# ML estimates for real and hypothetical materials (not simulated directly)

| Formula | Symmetry | Theory | Direct-transition absorption coefficient α(589 nm) [per μm] |
|---|---|---|---|
| F9K2OPdRe | R32 | ML-r2SCAN+rVV10 shifted to the HSE06 gap | 0.0 |
| Mg2O4S2 | P212121 | ML-r2SCAN+rVV10 shifted to the HSE06 gap | 0.0 |
| B13CrH6O5 | P-1 | ML-r2SCAN+rVV10 shifted to the HSE06 gap | 0.1 |
| BrF5K2Se | P21/c | ML-r2SCAN shifted to the HSE06 gap | 0.0 |
| Cl6KScV | P-31c | ML-r2SCAN+rVV10 shifted to the HSE06 gap | 0.0 |
| AgAlSiTe4 | I-4 | ML-r2SCAN+rVV10 shifted to the HSE06 gap | 0.1 |
| Ga2KNO11P2Zn4 | C2/c | ML-r2SCAN shifted to the HSE06 gap | 0.0 |
| N4SiZn4 | P-3m1 | ML-r2SCAN shifted to the HSE06 gap | 0.4 |